# Machine-learning estimates for materials that may not exist (not calculations)

Calculations on ZrNi2Si2 on Si(001), with segregated B with ML-r²SCAN with HSE06 band edges (remark: this method failed a lab check) yield a Schottky barrier to the conduction band of 0.57 eV.

Calculations on a-La0.46Mg0.29Ge0.25O0.97N0.34 with an ML model of a learned potential yield a mass density (ρ) of 5.07 g cm⁻³.

Calculations on In2Ti5O12 in C2/m with ML-r2SCAN yield a Tr(κL)/3 of the isotopically pure material at 300 K (BTE, r2SCAN functional) of 3.08 W/(m·K).

With ML-r2SCAN, we obtain for Ta6VSi in R3 a bulk modulus K of 202 GPa.